Estimated by a model fitted to DFT

[ML-predicted r2SCAN+rVV10] monoclinic Ir4Si5(001) deposited on CsCl-type ThTe(110): work of separation = 2.3 J m⁻²
[ML-predicted r2SCAN+rVV10] orthorhombic ZrTe5(010) deposited on hexagonal Sc5Ge3(0001): work of separation = 1.72 J m⁻²
[ML-predicted r2SCAN+rVV10] tetragonal PdHg(111) deposited on monoclinic Zn2V2O7(110) (remark: this method failed a lab check: work of separation): work of separation = 0.74 J m⁻²
[ML-predicted r2SCAN+rVV10] Fm-3m SrTe(100) on F-43m BeS(100): work of separation = 1.1 J m⁻²
[ML-predicted r2SCAN+rVV10] Ce(001) on MgTiO3(0001) (ilmenite structure) (remark: this method failed a lab check: a work of adhesion's change between two substrates): work of separation = 1.63 J m⁻²
[ML-predicted r2SCAN+rVV10] P63/mmc Be(0001) on R-3 CaSnF6(01-12) (remark: this method failed a lab check: work of separation): work of separation = 0.63 J m⁻²
[ML-predicted r2SCAN+rVV10] bcc Mo(110) deposited on B2 ErMg(110): work of separation = 3.3 J m⁻²
[ML-predicted r2SCAN+rVV10] fcc Au(111) deposited on hexagonal LaBr3(10-10) (remark: this method failed a lab check: work of separation): work of separation = 0.39 J m⁻²
[ML-predicted r2SCAN+rVV10] CaCu5-type YCo5(0001) deposited on trigonal TiSe2(0001): work of separation = 1.75 J m⁻²
[ML-predicted r2SCAN+rVV10] tetragonal LiOH(001) deposited on tetragonal K2PtCl4(001): work of separation = 0.3 J m⁻²
[ML-predicted r2SCAN+rVV10] Cd(0001) on top of rock salt-structured KBr(110) (remark: this method failed a lab check: a work of adhesion's change between two substrates): work of separation = 0.32 J m⁻²
[ML-predicted r2SCAN+rVV10] cubic YPd3(111) deposited on fcc Pt(110): work of separation = 3.71 J m⁻²
[ML-predicted r2SCAN+rVV10] TaN(11-20) [P-62m] deposited on orthorhombic Fe3C(110): work of separation = 2.91 J m⁻²
[ML-predicted r2SCAN+rVV10] orthorhombic Rb2Se3(010) deposited on cubic Si(100): work of separation = 0.83 J m⁻²
[ML-predicted r2SCAN+rVV10] antiperovskite K3AuO(110) deposited on fluorite CaF2(110): work of separation = 0.43 J m⁻²
[ML-predicted r2SCAN+rVV10] bcc Cr(100) deposited on layered LiNbO2(0001) (remark: this method failed a lab check: work of separation): work of separation = 0.53 J m⁻²